Provenance: each value below was estimated by a machine-learned model emulating the named method, and none was calculated or measured. Some random noise has been added.

For the complex formed by ruthenium at the germanium position and lithium at the silicon position in zinc-blende Si0.5Ge0.5 (F-43m, chemically ordered alloy), the pair binding energy (neutral defects, isolated defects minus complex) at the ML-estimated HSE06 level of theory is 1.2 eV.
This section concerns the Mo_i defect placed at the BaSi₆-on-Si(100) interface (remark: an idealized interface), whose interfacial segregation energy in ML-estimated r²SCAN is -0.4 eV.
The pair binding energy for neutral pair from neutral constituents (energy cost of separating the pair) that ML-estimated HSE06 assigns to the Li_Hf-Mg_Hf complex in m-HfO2 is 0.12 eV.
In the case of the Pt-Ru pair (Pt_i–Ru_i) in zinc-blende ZnS (F-43m), the binding energy (positive if they attract) (between neutral defects) from ML-estimated HSE06 is about 1.43 eV.
Note that the ML-estimated r2SCAN+rVV10 work of separation (relaxed separated slabs minus the joined interface, per unit area, with the impurity on its preferred side) for CaF₂(111) (fluorite structure) covered first with 9.0 atoms of silicon per square nanometre and then with Pt₃Sn(111) (remark: this method failed a lab check: a work of adhesion's change between two substrates) is 0.3 J/m^2.
The pair binding energy (positive means attraction) for neutral defects obtained with ML-estimated HSE06 for a Mo–Sb defect pair (Mo_Zr–Sb_O) in monoclinic ZrO2 (P2_1/c) is 1.51 eV.
If ML-estimated HSE06 is used for the Fe$_{i}$–Au$_{i}$ center in diamond-cubic germanium, the resulting binding energy of the complex (positive = bound) for neutral pair from neutral constituents is 0.6 eV.
In the ML-estimated r²SCAN description of nitrogen at an interstitial site at the interface of Y₂C on Si(100) (remark: an idealized interface), the interface segregation energy (referenced to the dopant inside the semiconductor, negative if the best interface site attracts it) is -3.0 eV.
If you need the relaxed interfacial work of separation for Cu₃Au(111)/VB(101) (CrB structure) with 5.9 atoms/nm² of carbon between film and substrate (remark: not checked against measurements), ML-estimated r²SCAN gives 2.17 J/m^2.
Going by ML-estimated HSE06, the binding energy (neutral pair from neutral constituents, energy released on pairing) for Ag on Ge's site next to interstitial Na in diamond-cubic Ge (Fd-3m) should be 1.28 eV.
